Surrogate-model predictions

Compound	Method	Remark	Work of separation [J/m²]
I-42d CuInTe2(110) on P42/mnm MnF2(101)	surrogate r2SCAN+rVV10	-	0.35
SrCu2O2 (100) [I4_1/amd] with a BiNbO4 (010) [Pnna] overlayer	surrogate r2SCAN+rVV10	-	1.11
TiNiSn (110) [F-43m] with a TaN (100) [Fm-3m] overlayer	surrogate r2SCAN+rVV10	this method failed a lab check: work of separation	2.48
Pnma CaTiO3(010) on R-3m TlSbTe2(01-12)	surrogate r2SCAN+rVV10	-	0.36
CsHgF3 (100) [Pm-3m] with a BiF3 (010) [Pnma] overlayer	surrogate r2SCAN+rVV10	-	0.56
MgCl2 (0001) [P-3m1] with a BaNbO3 (111) [Pm-3m] overlayer	surrogate r2SCAN+rVV10	this method failed a lab check: work of separation	0.4
TmAu (110) [Pm-3m] with a Gd2BiO2 (101) [I4/mmm] overlayer	surrogate r2SCAN+rVV10	-	1.72
Sb2AsS2 (20-1) [C2/m] with a Co2FeAl (110) [Fm-3m] overlayer	surrogate r2SCAN+rVV10	this method failed a lab check: work of separation	1.63
Dy2O3 (110) [Ia-3] with an YB12 (110) [Fm-3m] overlayer	surrogate r2SCAN+rVV10	this method failed a lab check: work of separation	2.66
R-3m CaGa2As2(10-14) on R-3c InBO3(10-14)	surrogate r2SCAN+rVV10	-	1.29
P21/c TaON(100) on P-3m1 CaZn2P2(0001)	surrogate r2SCAN+rVV10	-	0.64
Na2PtO2 (011) [Immm] with a V3B4 (001) [Immm] overlayer	surrogate r2SCAN+rVV10	this method failed a lab check: work of separation	1.31
FeB (001) [Pnma] with a Co2FeAl (100) [Fm-3m] overlayer	surrogate r2SCAN+rVV10	-	4.36
interface between Os (0001) and C40-structured VSi2 (0001)	surrogate r2SCAN+rVV10	this method has passed no lab check, and failed one on pairs that react	5.04
P6/mmm SrPd5(10-10) on Pnma NiGe(011)	surrogate r2SCAN+rVV10	-	3.59
MgV2O6 (001) [C2/m] with a NiS (10-11) [R3m] overlayer	surrogate r2SCAN+rVV10	this method failed a lab check: work of separation	0.59
Fm-3m Co2MnSi(110) on Fd-3m LaRh2(100)	surrogate r2SCAN+rVV10	-	3.31
AlPO4 (0001) [P3_121] with an Os (0001) [P6_3/mmc] overlayer	surrogate r2SCAN+rVV10	this method failed a lab check: work of separation	2.02
Pm-3m BaNbO3(100) on Pm-3m HfRu(111)	surrogate r2SCAN+rVV10	-	2.59
Zr3Si (100) [P4_2/n] with a Fe2B (001) [I4/mcm] overlayer	surrogate r2SCAN+rVV10	-	3.81
TiIr3 (100) [Pm-3m] with an YIr2 (111) [Fd-3m] overlayer	surrogate r2SCAN+rVV10	-	4.59
BaBiO3 (111) [C2/m] with a TaSe3 (001) [P2_1/m] overlayer	surrogate r2SCAN+rVV10	this method failed a lab check: work of separation	0.86
P4/mbm Nb3Si2(110) on Pnma Co2Si(001)	surrogate r2SCAN+rVV10	-	4.92
Ti5Si3 (0001) [P6_3/mcm] with an InTe (111) [Fm-3m] overlayer	surrogate r2SCAN+rVV10	-	2.63
CuAu (110) [P4/mmm] with a Ni3B (001) [Pnma] overlayer	surrogate r2SCAN+rVV10	-	3.41
AlP (100) [F-43m] with a Bi2Te3 (0001) [R-3m] overlayer	surrogate r2SCAN+rVV10	-	0.4
interface between Nb (110) and B-type pentoxide-structured Ta2O5 (110)	surrogate r2SCAN+rVV10	this method failed a lab check: a work of adhesion's change between two substrates	2.03
ZrMo2 (111) [Fd-3m] with a MgB2 (0001) [P6/mmm] overlayer	surrogate r2SCAN+rVV10	-	7.34
IrF3 (10-14) [R-3c] with a Cu (100) [Fm-3m] overlayer	surrogate r2SCAN+rVV10	this method failed a lab check: work of separation	2.59
WC (10-10) [P-6m2] with a SrGa4 (112) [I4/mmm] overlayer	surrogate r2SCAN+rVV10	-	2.45
LiI (100) [Fm-3m] with a Ti5Si4 (001) [P4_12_12] overlayer	surrogate r2SCAN+rVV10	this method failed a lab check: work of separation	0.7
HfO2 (111) [Fm-3m] with a Ti2GaC (0001) [P6_3/mmc] overlayer	surrogate r2SCAN+rVV10	this method failed a lab check: work of separation	2.35